Estimates for ideal, clean interfaces

surrogate r²SCAN+rVV10 run on Sn(110) [I41/amd]/TaRu(101) [P4/mmm] interface finished: separation work = 2.72 J/m²
surrogate r²SCAN+rVV10 run on Sn(100) [I41/amd]/Cs(110) [Im-3m] interface finished: separation work = 0.7 J/m²
surrogate r²SCAN+rVV10 run on Y(0001) on Li2O(110) (antifluorite structure) (remark: this method failed a lab check: a work of adhesion's change between two substrates) finished: ideal work of separation (W_sep) = 1.46 J/m²
surrogate r²SCAN+rVV10 run on HfRu(111) [Pm-3m]/B6O(10-11) [R-3m] interface (remark: this method failed a lab check: work of separation) finished: separation work = 3.83 J/m²
surrogate r²SCAN+rVV10 run on Ir(111) [Fm-3m]/Ba2ZrO4(110) [I4/mmm] interface (remark: this method failed a lab check: work of separation) finished: separation work = 1.55 J/m²
surrogate r²SCAN+rVV10 run on K(110)/Zr-terminated orthorhombic perovskite-structured CaZrO3(010) stack (remark: this method failed a lab check: a work of adhesion's change between two substrates) finished: ideal work of separation (W_sep) = 0.62 J/m²
surrogate r²SCAN+rVV10 run on Os(10-11) [P63/mmc]/PtSe2(0001) [P-3m1] interface finished: separation work = 2 J/m²
surrogate r²SCAN+rVV10 run on HfSiS(001) [P4/nmm]/HfRu(110) [Pm-3m] interface finished: separation work = 1.87 J/m²
surrogate r²SCAN+rVV10 run on Ti5Te4(100) [I4/m]/LuMg(110) [Pm-3m] interface finished: separation work = 1.23 J/m²
surrogate r²SCAN+rVV10 run on Rh(111)/cubic perovskite-structured SrMoO3(110) stack (remark: this method has passed no lab check, and failed one on pairs that react) finished: ideal work of separation (W_sep) = 2.23 J/m²
surrogate r²SCAN+rVV10 run on Ag(111) [Fm-3m]/BaTe3(001) [P-421m] interface (remark: this method failed a lab check: work of separation) finished: separation work = 0.98 J/m²
surrogate r²SCAN+rVV10 run on ZnF2(100) [P42/mnm]/PbO(100) [Pbcm] interface finished: separation work = 0.32 J/m²
surrogate r²SCAN+rVV10 run on Pm-3m LaPd3(111) on P63/mmc MgMoN2(10-10) (remark: this method failed a lab check: work of separation) finished: separation work = 1.87 J/m²
surrogate r²SCAN+rVV10 run on Hf3Ge2(111) [P4/mbm]/MgSiN2(100) [Pna21] interface (remark: this method failed a lab check: work of separation) finished: separation work = 2.8 J/m²
surrogate r²SCAN+rVV10 run on ErMg(100) [Pm-3m]/LaGaO3(001) [Pnma] interface (remark: this method failed a lab check: work of separation) finished: separation work = 2.62 J/m²
surrogate r²SCAN+rVV10 run on Ti2AlC(0001) [P63/mmc]/LaH2(111) [Fm-3m] interface finished: separation work = 2.24 J/m²
surrogate r²SCAN+rVV10 run on Ca(111)/Ru-terminated caesium chloride-structured RuSi(111) stack (remark: this method has passed no lab check, and failed one on pairs that react) finished: ideal work of separation (W_sep) = 2.7 J/m²
surrogate r²SCAN+rVV10 run on Pm-3m NdCd(100) on Amm2 BaTiO3(010) (remark: this method failed a lab check: work of separation) finished: separation work = 1.96 J/m²
surrogate r²SCAN+rVV10 run on Pm-3n W(100) on P42/mmc PtS(101) (remark: this method failed a lab check: work of separation) finished: separation work = 3.54 J/m²
surrogate r²SCAN+rVV10 run on LaTe(100) [Fm-3m]/SrAg5(10-10) [P6/mmm] interface finished: separation work = 1.06 J/m²
surrogate r²SCAN+rVV10 run on Pa(110) [I4/mmm]/BaSe3(100) [P-421m] interface (remark: this method failed a lab check: work of separation) finished: separation work = 3.82 J/m²
surrogate r²SCAN+rVV10 run on Tm(0001) [P63/mmc]/BaMg2Sb2(0001) [P-3m1] interface (remark: this method failed a lab check: work of separation) finished: separation work = 1.51 J/m²
surrogate r²SCAN+rVV10 run on Ni(111) on NaCl(110) (rock salt structure) (remark: this method failed a lab check: a work of adhesion's change between two substrates) finished: ideal work of separation (W_sep) = 0.68 J/m²
surrogate r²SCAN+rVV10 run on I41md TaAs(101) on Imma Zn2SnO4(100) [spinel (110)] (remark: this method failed a lab check: work of separation) finished: separation work = 2.55 J/m²
surrogate r²SCAN+rVV10 run on PdCu3(111) [Pm-3m]/TbHg(111) [Pm-3m] interface finished: separation work = 2.81 J/m²
surrogate r²SCAN+rVV10 run on Pm-3m YbHg(110) on Pm-3m LuMg(110) finished: separation work = 2.29 J/m²
surrogate r²SCAN+rVV10 run on Pmn21 TaIrTe4(001) on Pmn21 Cu3PSe4(010) (remark: this method failed a lab check: work of separation) finished: separation work = 0.41 J/m²
surrogate r²SCAN+rVV10 run on Nb3Ge(100) [Pm-3n]/Cs(110) [Im-3m] interface finished: separation work = 0.94 J/m²
surrogate r²SCAN+rVV10 run on TiSb2(101) [I4/mcm]/SiTe2(0001) [P-3m1] interface finished: separation work = 0.85 J/m²
surrogate r²SCAN+rVV10 run on Pm-3m LaB6(111) on P-3m1 Ge2Sb2Te5(0001) (remark: this method failed a lab check: work of separation) finished: separation work = 0.45 J/m²
surrogate r²SCAN+rVV10 run on SnF3(110) [Fm-3m]/SrBiO3(010) [P21/c] interface finished: separation work = 1.76 J/m²
surrogate r²SCAN+rVV10 run on YB12(111) [Fm-3m]/CdTe(111)B [F-43m] interface (remark: this method failed a lab check: work of separation) finished: separation work = 0.84 J/m²